Neither calculated nor measured, every value below is a machine-learned model's estimate of what the named method would find. Some random noise has been added.

With ML-r²SCAN, the segregation energy (best interface site versus semiconductor bulk, negative values favour pile-up) for an interstitial iron atom in the interfacial region of TiNi2Ga/silicon(111) (remark: an idealized interface) is -1.1 eV.
Question: For a dopant-vacancy complex of composition ZnV in diamond-cubic Ge (Fd-3m, No. 227) with an interstitial silver atom attached, what is the neutral-interstitial binding energy in ML-HSE? Answer: 3.2 eV.
For the best-site segregation energy for an extra manganese atom between lattice sites located at the SiGe(100)/Cr3Ge (A15) boundary (remark: an idealized interface), the ML-r²SCAN value is about -3.45 eV.
As for the Fe interstitial complexed with a Bi atom occupying an O lattice site in hexagonal La$_2$O$_3$, the binding energy (positive if they attract) (between neutral defects) with ML-HSE comes out at 3.6 eV.
Estimated interfacial work of separation for gold(111)/lithium niobate (11-20) with aluminum at an areal density of 8.6 nm^-2 between film and substrate (remark: this method failed a lab check: a work of adhesion's change between two substrates) (ML-r2SCAN+rVV10): 1.6 J m⁻².
With the ML-r2SCAN+rVV10 functional, the relaxed interfacial work of separation for quartz-structured silica(0001) covered first with a sheet density of 4.9e14 chromium atoms per cm² and then with cobalt(0001) (remark: this method failed a lab check: a work of adhesion's change between two substrates) works out to 0.7 J m⁻².
With the ML-r²SCAN functional, the relaxed separation energy per unit area for the tin(100)-on-yttrium fluoride (001) interface carrying hydrogen at 10.3 atoms per nm² (remark: not checked against measurements) works out to 0.03 J m⁻².
